# Learned estimates of DFT results

monoclinic BeSi10C6(010) (Cm, no. 8) | ML-r2SCAN+rVV10 | surface formation energy: 2.52 J/m2
monoclinic Y6MgZr9Co3Rh2(101) (C2, no. 5) | ML-r²SCAN | surface formation energy: 1.43 J/m2
orthorhombic lithium yttrium sulfide LiY2S3(105) (Immm, no. 71) | ML-r²SCAN | surface formation energy: 0.67 J/m2
orthorhombic titanium oxide TiO2(001) (Pbca, no. 61) | ML-r²SCAN | surface formation energy: 1.12 J/m2
orthorhombic NaLiNH(001) (Pnma, no. 62) | ML-r²SCAN | surface formation energy: 0.36 J/m2
tetragonal W3Ga2 intermetallic (P4/mbm, no. 127), (310) facet | ML-r²SCAN | surface formation energy: 1.89 J/m2
trigonal Ge3SiO8(10-11) (P3_221, no. 154) | ML-r²SCAN | surface formation energy: 1.21 J/m2
tetragonal yttrium iron cobalt carbide Y9FeCo2C9(221) (P4_2/mmc, no. 131) | ML-DFT-LDA | surface formation energy: 1.65 J/m2
rhombohedral Hf3Ir2 intermetallic (R-3, no. 148), (10-11) facet | ML-r²SCAN | surface formation energy: 1.98 J/m2
tetragonal LaCuOS(102) (P4/nmm, no. 129) | ML-r²SCAN | surface formation energy: 0.66 J/m2
rhombohedral calcium indium nitride Ca7In3N2(12-32) (R32, no. 155) | ML-r²SCAN | surface formation energy: 0.78 J/m2
tetragonal yttrium beryllium carbide Y2BeC2(110) (I4/mmm, no. 139) | ML-r²SCAN | surface formation energy: 1.14 J/m2